Machine-learning estimates, not calculations

TbMg (110) [Pm-3m]/Nb3Si (100) [P4_2/n] was studied in surrogate r2SCAN+rVV10, where its work of separation equals 2.59 J/m². Within surrogate r2SCAN+rVV10, PdCoO2 (01-12) [R-3m]/CuSbS2 (001) [Pnma] (remark: this method failed a lab check: work of separation) is found to have a work of separation of 1.11 J/m². Within surrogate r2SCAN+rVV10, BaCO3 (101) [Pnma]/ZnO (11-20) [P6_3mc] is found to have a work of separation of 0.72 J/m². Within surrogate r2SCAN+rVV10, YAg (100) [Pm-3m]/Ta2N (11-2-1) [P-31m] is found to have a work of separation of 3.08 J/m². Cr (110) on a MgTiO3 (10−14) substrate was studied in surrogate r2SCAN+rVV10 (remark: this method failed a lab check: a work of adhesion's change between two substrates), where its work of separation equals 1.84 J/m². Within surrogate r2SCAN+rVV10, Fm-3m Ir(100) on Pnma NdScO3(001) (remark: this method failed a lab check: work of separation) is found to have a work of separation of 2.23 J/m². Within surrogate r2SCAN+rVV10, Pm-3m Ni3Si(110) on Fm-3m K2Te(110) (remark: this method failed a lab check: work of separation) is found to have a work of separation of 1.17 J/m². LiB3O5 (100) [Pna2_1]/BaZrO3 (110) [Pm-3m] was studied in surrogate r2SCAN+rVV10, where its work of separation equals 1.5 J/m². SrHfO3 (101) [Pnma]/Ge (100) [Fd-3m] was studied in surrogate r2SCAN+rVV10, where its work of separation equals 1.12 J/m². Within surrogate r2SCAN+rVV10, Co2AlSi2 (11-20) [P-3m1]/CaIr2P2 (10-10) [P3_221] (remark: this method failed a lab check: work of separation) is found to have a work of separation of 1.83 J/m². Within surrogate r2SCAN+rVV10, Cd (0001) on a WB (110) substrate (remark: this method has passed no lab check, and failed one on pairs that react) is found to have a work of separation of 1.72 J/m². Fm-3m PbS(100) on I-42d CdSnP2(100) was studied in surrogate r2SCAN+rVV10, where its work of separation equals 0.38 J/m². Within surrogate r2SCAN+rVV10, V (110) [Im-3m]/TiAl (101) [P4/mmm] is found to have a work of separation of 4.48 J/m². LaMg (100) [Pm-3m]/InAs (110) [F-43m] was studied in surrogate r2SCAN+rVV10 (remark: this method failed a lab check: work of separation), where its work of separation equals 1.98 J/m². Within surrogate r2SCAN+rVV10, P21/c MoO2(100) on Pm-3m MgPd(110) is found to have a work of separation of 1.53 J/m². P4/mmm TiAlN2(110) [rock salt (100)] on I4/mcm CuAl2(211) was studied in surrogate r2SCAN+rVV10, where its work of separation equals 1.52 J/m². Fdd2 Au2O3(010) on P21/m ZrSe3(001) was studied in surrogate r2SCAN+rVV10, where its work of separation equals 0.89 J/m². C2/m TaAs2(20-1) on P-4m2 Si3Ge(210) [diamond structure (310)] was studied in surrogate r2SCAN+rVV10 (remark: this method failed a lab check: work of separation), where its work of separation equals 1.82 J/m². Within surrogate r2SCAN+rVV10, Al (111) on a N-terminated MoN (11−20) substrate (remark: this method has passed no lab check, and failed one on pairs that react) is found to have a work of separation of 2.02 J/m². BaO (100) [Fm-3m]/SrMoO4 (101) [I4_1/a] was studied in surrogate r2SCAN+rVV10, where its work of separation equals 0.57 J/m². GeTe (110) [Fm-3m]/CuInSe2 (103) [I-42d] was studied in surrogate r2SCAN+rVV10, where its work of separation equals 0.55 J/m². Within surrogate r2SCAN+rVV10, WSi2 (110) [I4/mmm]/HfB2 (10-11) [P6/mmm] is found to have a work of separation of 3.92 J/m². Fd-3m YNi2(110) on Pm-3m MgAu(100) was studied in surrogate r2SCAN+rVV10, where its work of separation equals 2.87 J/m². Within surrogate r2SCAN+rVV10, NbC (100) [Fm-3m]/BaTiO3 (100) [Amm2] (remark: this method failed a lab check: work of separation) is found to have a work of separation of 1.35 J/m².